This document contains no calculations or measurements, only machine-learned estimates of what each named method would give. Some random noise has been added.

Q: What is the estimated HSE binding energy (positive if they attract) (between neutral defects) for the Cr interstitial adjacent to As substituting for O in C-type O3Sc2? A: 3.3 eV.
For interstitial Hf next to interstitial Zr in ZrSiO4 (I41/amd), estimated HSE gives the binding energy (positive if they attract) (between neutral defects) as -0.4 eV.
At the estimated HSE level, the Eb for neutral defects (positive means attraction) for the Fe–W complex (Fe_C–W_i) in diamond (C) is 5.1 eV.
System: interstitial Fe next to interstitial Zr in wurtzite ZnO (P63mc); functional: estimated HSE; binding energy (positive if they attract) (between neutral defects): about 0.5 eV.
